Be8Ni6B8Pd2W3 in No. 10 | ML-r2SCAN meta-GGA | ρ(300 K) 24.7 uOhm cm
Ga3BeMnHo2B8 in No. 225 | ML-r2SCAN meta-GGA | ρ(300 K) 33.0 uOhm cm
Sc3CrMn8 in P1 | ML-r2SCAN meta-GGA | ρ(300 K) 130 uOhm cm
Fe3CO2 in No. 15 | ML-r2SCAN meta-GGA | ρ(300 K) 87 uOhm cm
Al2Zn3Sr in No. 65 | ML-r2SCAN meta-GGA | ρ(300 K) 16.1 uOhm cm
Ga5Ni2La4 in No. 10 | ML-r2SCAN meta-GGA | ρ(300 K) 96 uOhm cm
Ga2CuY in No. 129 | ML-r2SCAN meta-GGA | ρ(300 K) 23.4 uOhm cm
NiCu3 in I4/mmm | ML-r2SCAN meta-GGA | ρ(300 K) 2.54 uOhm cm
PbBeNi in No. 62 | ML-r2SCAN meta-GGA | ρ(300 K) 26.3 uOhm cm
ordered Hf0.75Zr0.25Ge in No. 8 | ML-PBEsol + spin-orbit coupling | ρ(300 K) 34.3 uOhm cm
AgCu in No. 63 | ML-r2SCAN meta-GGA | ρ(300 K) 2.69 uOhm cm
SnBe3 in No. 194 | ML-r2SCAN meta-GGA | ρ(300 K) 10.6 uOhm cm
PrInGa2 in Cmmm | ML-r2SCAN meta-GGA | ρ(300 K) 25.6 uOhm cm
Zr2HfSb3 in No. 166 | ML-r2SCAN meta-GGA | ρ(300 K) 37.8 uOhm cm
CaLi2Al3 in P6/mmm | ML-r2SCAN meta-GGA | ρ(300 K) 13.8 uOhm cm
UY2As2Se2 in No. 129 | ML-r2SCAN meta-GGA | ρ(300 K) 40.7 uOhm cm